According to ML-r2SCAN+U, Sc₇W₃O₂₀ (scandium tungsten oxide) (space group Cmmm) has a density of states at the Fermi level of 0.188 per eV per atom.
According to ML-r2SCAN meta-GGA, Ag2Pt8Sb (space group P4/mmm) has an absorptive part of the interband relative permittivity at 3 eV of 10.8.
At the ML-r2SCAN shifted to the HSE06 gap level, PbSbF₇ (space group P2₁/c) shows a theoretical maximum power conversion efficiency of a 0.5 μm thick solar cell from direct absorption of 0.0 %.
According to ML-r2SCAN meta-GGA, intermetallic ZrRhPdIn₂ (space group I-4m2) has a Pugh's ratio B/G of 3.48.